Estimates, from a fitted model

For each compound: ML-estimated characteristic Debye temperature [K]; ML-estimated modulus of rigidity [GPa]
Cl3Tl (#148) | 125 6.4
B4CeW | 557 155
MgP2 | 412 24.9
InO3Sc | 510 74
Ir0.9Pt0.1Te2 | 202 37.2
B2Er3Pr | 234 35.6
ZrP0.68Zn1.32 | 394 73
LuO11RbW3 | 293 39.2
Hf0.36Pd1.64 | 286 69
KLiMg0.1Be0.9F4 | 371 16.6
Cs4ZnNi2 | 92.4 3.96
NiSiTe3 (#148) | 198 17.9
ordered Zn0.5Hg0.5Pt | 217 48.3
Cs5S3 | 120 6.4
B2Cu2La | 383 60
Au2Mo4Se8 | 190 25.6
Br6Cl5Cs3Yb2Zn | 136 7.9
Mn2P12W | 659 120
La3Ge13Rh4 | 301 45.6
CNi6Pr6 | 198 21.1
P63/mmc Zn0.94Mg0.06 | 338 39.8
Zr2Ga5Re3 | 316 86
Ni2CHf4 | 263 76
Tb1.29Y1.71Pt4Si6 | 338 67
NiTi3 | 376 44.8
AlCoGa5 | 334 44.9
Mo0.2Pd0.8 | 325 77
LaF2 | 312 32.9
Ge2MgPt2 | 228 34.7
Cd2Cs | 107 6.5
Mg0.62Cu0.38Ir3 | 345 131
La0.9Nd0.1Cu0.4Te2 | 213 26.6